crystal  symmetry  method  remark  minimum lattice thermal conductivity [W m⁻¹ K⁻¹]
Cu₆Pd₅Pt  Cmmm, no. 65  ML-r²SCAN  probably metallic, and in good metals electrons carry most of the heat  0.86
Be₃C₅Cd₂N₁₀  P6̄2c, no. 190  ML-r²SCAN  -  1.38
Sr5Y4HfZnCu2  P4/mmm  ML-r²SCAN  probably metallic, and in good metals electrons carry most of the heat  0.371
H₇LaNi₅  P6₃mc, no. 186  ML-r²SCAN  probably metallic, and in good metals electrons carry most of the heat  1.36
Sc3AgAu2  P-3m1  ML-r²SCAN  probably metallic, and in good metals electrons carry most of the heat  0.629
GePd₂Sb  F222, no. 22  ML-r²SCAN  probably metallic, and in good metals electrons carry most of the heat  0.603
C₆H₂₀Cl₂N₄O₄S  C2/c, no. 15  ML-r²SCAN  -  1.07
Ge₄Pd₃V₂  P3̄m1, no. 164  ML-r²SCAN  probably metallic, and in good metals electrons carry most of the heat  0.86
BiCMnSc₂  P4/mmm, no. 123  ML-r²SCAN  probably metallic, and in good metals electrons carry most of the heat  0.92
Sc7InN8  Fm-3m  ML-r²SCAN  -  2.24
Co9Ni3As3P  P63/mmc  ML-r²SCAN  probably metallic, and in good metals electrons carry most of the heat  1.26
HoPRh₂  Cmcm, no. 63  ML-r²SCAN  probably metallic, and in good metals electrons carry most of the heat  0.90
YGa5Zn  P4/mmm  ML-r²SCAN  probably metallic, and in good metals electrons carry most of the heat  0.628
YGe3Al2  Cmmm  ML-r²SCAN  probably metallic, and in good metals electrons carry most of the heat  0.777
AuGeMg₂  P4/mmm, no. 123  ML-r²SCAN  probably metallic, and in good metals electrons carry most of the heat  0.543
Bi₂MgNi₂Pt  I4̄2d, no. 122  ML-r²SCAN  probably metallic, and in good metals electrons carry most of the heat  0.581
AlGaNiRh6  P63/m  ML-r²SCAN  probably metallic, and in good metals electrons carry most of the heat  1.14
O₄Ra₂Sc  I4/mmm, no. 139  ML-r²SCAN  probably metallic, and in good metals electrons carry most of the heat  0.752
Ir₆Sc₅Sn  Immm, no. 71  ML-r²SCAN  probably metallic, and in good metals electrons carry most of the heat  0.84
DyO₁₂V₇  P1, no. 1  ML-r2SCAN+U  -  1.71
Ba7Sr7Ti15FeSn8  Pm  ML-r²SCAN  probably metallic, and in good metals electrons carry most of the heat  0.452
As₂CaSb₂Sr  Pm, no. 6  ML-r2SCAN+rVV10  probably metallic, and in good metals electrons carry most of the heat  0.522
Ni₂SbSn  P4/mmm, no. 123  ML-r²SCAN  probably metallic, and in good metals electrons carry most of the heat  0.791
Au₆Ca₉In₅Pt₁₀  Cmmm, no. 65  ML-r²SCAN  probably metallic, and in good metals electrons carry most of the heat  0.509